At the ML-r2SCAN+rVV10 level, F2OBr2 (space group P-3m1) shows an estimated bandgap energy of 1.37 eV.
At the ML-r2SCAN+rVV10 level, MgWO3·6H2O (space group R3) shows an estimated bandgap energy of 4.78 eV.
At the ML-r2SCAN+rVV10 level, PbCdS2 (space group Fd-3m) shows an estimated bandgap energy of 1.21 eV.
According to ML-DFT (r2SCAN), Pb3Ru3P11 (space group Pn-3) has an estimated bandgap energy of 0.00 eV.
According to ML-DFT (r2SCAN), Co2Mg4O8Zn (space group I4/mmm, tetragonal) has an estimated bandgap energy of 0.90 eV.
At the ML-DFT (r2SCAN) level, GaPb5Y2 (space group P4/mmm, tetragonal) shows an estimated bandgap energy of 0.00 eV.
According to ML-DFT (r2SCAN), Ag2PbCdO4 (space group C2/m) has an estimated bandgap energy of 0.00 eV.
According to ML-r2SCAN+rVV10, C2IrO4Ru3 (space group R-3, rhombohedral) has an estimated bandgap energy of 0.00 eV.